Calculated results with some random noise added

Within approximate HSE06, the Si interstitial in the +4 charge state in Y3Al5O12 (garnet) is found to have a long-range migration barrier (in all three dimensions) of 1.86 eV.
Within approximate r2SCAN, Ga(Zn) diffusing via V(Zn), q = -1 in ZnO (P63mc) (wurtzite) is found to have a kinetic barrier to long-range diffusion (within the (0 0 1) plane) of 1.61 eV.